Rough figures, taken from calculations and perturbed at random

## monoclinic hafnium dioxide, strontium–magnesium complex (Sr_Hf–Mg_Hf)
approximate HSE06 results
remark: the host may rearrange around Mg_Hf–Sr_Hf(0); the host may rearrange around Sr_Hf(0)
pair binding energy for (Mg_Hf-Sr_Hf)^{0} formed from Mg_Hf^{0} + Sr_Hf^{0} (energy cost of separating the pair): 1.21 eV

## zincblende gallium(III) phosphide (space group F-43m), tellurium–oxygen complex (Te_P–O_P)
approximate HSE06 results
remark: the host may rearrange around O_P–Te_P(0)
pair binding energy for (O_P-Te_P)^{0} formed from O_P^{-} + Te_P^{+} (energy cost of separating the pair): 1.39 eV

## indium gallium zinc oxide (space group P2/m), lithium–hafnium complex (Li_Zn–Hf_In), modeled as an ordered alloy
approximate HSE06 results
pair binding energy for (Hf_In-Li_Zn)^{0} formed from Hf_In^{+} + Li_Zn^{-} (energy cost of separating the pair): 0.58 eV

## alpha-quartz silicon dioxide (space group P3221), potassium–aluminum complex (K_i–Al_Si)
approximate HSE06 results
remark: the host may rearrange around Al_Si–K_i(-2); some electrons of Al_Si–K_i(-2) may be the host's own; the host may rearrange around K_i(-1)
pair binding energy for Fermi level at the conduction band minimum (energy cost of separating the pair): 0.05 eV

## 4H-carborundum (space group P63mc), carbon–arsenic complex (C_i–As_Si)
approximate HSE06 results
pair binding energy for (As_Si-C_i)^{3+} formed from As_Si^{+} + C_i^{2+} (energy cost of separating the pair): -1.77 eV

## Si2N2O (space group Cmc21), F on O's site next to P on Si's site
approximate HSE06 results
pair binding energy for (F_O-P_Si)^{2-} formed from F_O^{-} + P_Si^{-} (energy cost of separating the pair): 0.97 eV

## c-elemental silicon, aluminum–aluminum complex (Al_Si–Al_Si)
approximate HSE06 results
pair binding energy for (Al_Si-Al_Si)^{-} formed from Al_Si^{-} + Al_Si^{-} + h⁺ (energy cost of separating the pair): 0.34 eV

## zirconium orthosilicate (space group I41/amd), yttrium–lanthanum complex (Y_Zr–La_Zr)
approximate HSE06 results
remark: a lower state of La_Zr–Y_Zr(+1) may be missing
pair binding energy for (La_Zr-Y_Zr)^{+} formed from La_Zr^{+} + Y_Zr^{0} (energy cost of separating the pair): 0.39 eV

## rhombohedral lanthanum aluminum oxide (space group R-3c), vacancy–strontium complex (v_Al–Sr_La)
approximate HSE06 results
pair binding energy for (Sr_La-v_Al)^{4-} formed from Sr_La^{-} + v_Al^{3-} (energy cost of separating the pair): -0.37 eV

## C (space group Fd-3m), N on C's site next to interstitial H
approximate HSE06 results
pair binding energy for (N_C-H_i)^{0} formed from N_C^{0} + H_i^{0} (energy cost of separating the pair): 3.56 eV

## corundum (aluminium oxide), titanium–lanthanum complex (Ti_Al–La_Al)
approximate HSE06 results
pair binding energy for (La_Al-Ti_Al)^{2+} formed from La_Al^{+} + Ti_Al^{+} (energy cost of separating the pair): -0.14 eV